## Ca3V4Fe3Sb12O42 (space group P-1)
ML-hybrid DFT (HSE06) results
high-frequency dielectric constant ε_∞: 4.21